At the ML-r2SCAN+rVV10 level, a-Sb0.5Te0.22S0.17Ge0.11 (remark: a learned potential made the glass) shows a Young's modulus of 26.3 GPa. According to ML-HSE06, O on S's site in Ag3TaS4 [P-43m] (remark: further charges may be stable) has a transition level above valence band (0/-1) of 2.89 eV.